These calculated values have been blurred a little, so none is exact

With approximate HSE06 hybrid DFT, we obtain for the (Sc_Hf + V_O) complex in polar orthorhombic hafnium(IV) oxide [Pca2_1, #29] a binding energy E_b (Sc_Hf× + V_O•• ⇌ (Sc_Hf–V_O)••, positive = bound) of 0.74 eV.
Calculations on the (Si_C + O_i) complex in 4H-carborundum [P6_3mc, #186] with approximate HSE06 hybrid DFT (remark: the host may rearrange around Si_C–O_i(+4); Si_C–O_i(+4) may not be converged) yield a (2+/4+) charge transition level above the VBM of 0.43 eV.
With approximate HSE06 hybrid DFT, we obtain for the (F_i + H_i) complex in α-gallium mononitride (remark: F_i–H_i can rearrange into a lower defect; F_i can rearrange into a lower defect) a binding energy E_b (F_i× + H_i• ⇌ (F_i–H_i)•, positive = bound) of 0.63 eV.
With approximate HSE06 hybrid DFT, we obtain for F on O's site next to La on Zr's site in monoclinic ZrO2 [P21/c] a (0/+) charge transition level above the VBM of 0.62 eV.
Calculations on the (La_Hf + Mg_Hf) complex in monoclinic ordered Hf0.5Zr0.5O2 [Pc, #7] (atomically ordered alloy) with approximate HSE06 hybrid DFT yield a (3−/−) charge transition level above the VBM of 1.91 eV.
With approximate HSE06 hybrid DFT, we obtain for Au on Si's site next to In on Si's site in diamond cubic Si [Fd-3m] a binding energy E_b (Au_Si′ + In_Si′ ⇌ (Au_Si–In_Si)′′, positive = bound) of 0.23 eV.